These calculated values have been blurred a little, so none is exact

HfO2 (Pca21), La on Hf's site next to a vacancy of O; approximate HSE06; binding energy (positive if they attract) (La_Hf(0) + v_O(+2) → La_Hf–v_O(+2)): 0.68 eV